ScWAs3 (space group Cm); ML-r²SCAN+rVV10; bulk modulus B 116 GPa
InAs1−xPx (x = 0.3125)/In0.4375Al0.4375Ga0.125As heterojunction on InAs0.55Sb0.45(001); ML-HSE06 + spin-orbit coupling (remark: this method failed a lab check); Ev(InAs0.6875P0.3125) - Ev(In0.4375Al0.4375Ga0.125As) -0.04 eV